Approximate values from a learned model for materials that may not exist (not first-principles results):

* Hf2Fe3La2 (C2/m): ML-DFT-r2SCAN atomization energy per atom 4.89 eV/atom